Estimates for ideal, clean interfaces

We ran ML-estimated r²SCAN+rVV10 on R-3m Ti5Al2C3(0001) on Pm-3m LiTl(100) and found that its W_sep is 2.57 J m⁻².
We ran ML-estimated r²SCAN+rVV10 on Ru(10-11) on top of Ni3S2(10-11) and found that its W_sep is 3.18 J m⁻².
When Nb3S4(10-10) on top of CaH2(100) is calculated with ML-estimated r²SCAN+rVV10 (remark: this method failed a lab check: work of separation), the W_sep is 1.45 J m⁻².
When RuAl(110) on top of Nb2C(100) is calculated with ML-estimated r²SCAN+rVV10, the W_sep is 3.65 J m⁻².
When Ag3Sn(001) on top of Pt2Ge3(100) is calculated with ML-estimated r²SCAN+rVV10, the W_sep is 2 J m⁻².
We ran ML-estimated r²SCAN+rVV10 on Cmcm TaB(001) on I4/mmm Gd2BiO2(101) and found that its W_sep is 2.3 J m⁻².
When TaO2(100) on top of NdBO3(101) is calculated with ML-estimated r²SCAN+rVV10 (remark: this method failed a lab check: work of separation), the W_sep is 1.13 J m⁻².
We ran ML-estimated r²SCAN+rVV10 on Zr(10-11) on top of Al(110) and found that its W_sep is 3.24 J m⁻².
When LaNbO4(010) on top of SiC(110) [F-43m] is calculated with ML-estimated r²SCAN+rVV10, the W_sep is 1.57 J m⁻².
We ran ML-estimated r²SCAN+rVV10 on Cu3Sn(001) on top of CoSi2(111) and found that its W_sep is 1.81 J m⁻².
When MoC(10−10) with an AgMg(110) overlayer is calculated with ML-estimated r²SCAN+rVV10 (remark: this method has passed no lab check, and failed one on pairs that react), the W_sep is 2.64 J m⁻².
We ran ML-estimated r²SCAN+rVV10 on CoGe2(110) on top of Co2Al9(011) and found that its W_sep is 2.91 J m⁻².
When NbB2(10-11) on top of AlTaO4(010) is calculated with ML-estimated r²SCAN+rVV10 (remark: this method failed a lab check: work of separation), the W_sep is 1.19 J m⁻².
When TiGe2(111) on top of NdS(100) is calculated with ML-estimated r²SCAN+rVV10, the W_sep is 1.17 J m⁻².
When Ag2ZnSiS4(010) on top of YCuS2(100) is calculated with ML-estimated r²SCAN+rVV10, the W_sep is 0.78 J m⁻².
We ran ML-estimated r²SCAN+rVV10 on rock-salt NbN(100) on top of hexagonal Co(0001) and found that its W_sep is 2.88 J m⁻².
When PdCoO2(0001) on top of Pt(100) is calculated with ML-estimated r²SCAN+rVV10, the W_sep is 4.63 J m⁻².
We ran ML-estimated r²SCAN+rVV10 on Pd3Sn(110) on top of Pt(100) and found that its W_sep is 3.65 J m⁻².
When Ru2B3(10-10) on top of P(010) is calculated with ML-estimated r²SCAN+rVV10 (remark: this method failed a lab check: work of separation), the W_sep is 1.53 J m⁻².
We ran ML-estimated r²SCAN+rVV10 on TaC(100) on top of Mo2GaC(0001) and found that its W_sep is 3.88 J m⁻².
When YMg(110) on top of MgSe2(110) is calculated with ML-estimated r²SCAN+rVV10 (remark: this method failed a lab check: work of separation), the W_sep is 2.89 J m⁻².
We ran ML-estimated r²SCAN+rVV10 on P4/nmm ZrSiSe(001) on P63/mmc Ta2AlC(0001) and found that its W_sep is 2.36 J m⁻².
We ran ML-estimated r²SCAN+rVV10 on LiGa(100) on top of Pt2Si(100) and found that its W_sep is 2.56 J m⁻².
We ran ML-estimated r²SCAN+rVV10 on Sc-ended ScB2(0001) with an Al(111) overlayer (remark: this method has passed no lab check, and failed one on pairs that react) and found that its W_sep is 2.75 J m⁻².
We ran ML-estimated r²SCAN+rVV10 on SrBi2O4(100) on top of NaBr(110) and found that its W_sep is 0.34 J m⁻².
When CuInTe2(001) on top of AlSb(100) is calculated with ML-estimated r²SCAN+rVV10, the W_sep is 1.94 J m⁻².
We ran ML-estimated r²SCAN+rVV10 on hexagonal Si3N4(0001) on top of MgBr2(0001) and found that its W_sep is 0.27 J m⁻².
We ran ML-estimated r²SCAN+rVV10 on Fm-3m PtIn2(110) on I4/mmm Nd2O2Te(103) (remark: this method failed a lab check: work of separation) and found that its W_sep is 0.82 J m⁻².
We ran ML-estimated r²SCAN+rVV10 on LaZn5(11-21) on top of cubic TaN(100) and found that its W_sep is 1.82 J m⁻².
When TiAl3(001) on top of CsAgO(110) is calculated with ML-estimated r²SCAN+rVV10 (remark: this method failed a lab check: work of separation), the W_sep is 1.16 J m⁻².
We ran ML-estimated r²SCAN+rVV10 on P4/mbm Hf3Ge2(110) on P21/c La2SiO5(10-1) (remark: this method failed a lab check: work of separation) and found that its W_sep is 1.68 J m⁻².
We ran ML-estimated r²SCAN+rVV10 on Co2MnGe(100) on top of SrMg(100) and found that its W_sep is 3.19 J m⁻².